Surrogate-model predictions

We ran ML-predicted r²SCAN+rVV10 on Pmmn TaNi3(010) on Fm-3m ZrB12(111) and found that its work of separation W_sep is 5.49 J/m^2.
When cubic CoSi2 (111) with a hexagonal Zr5Si3 (10-11) overlayer is calculated with ML-predicted r²SCAN+rVV10, the work of separation W_sep is 3.29 J/m^2.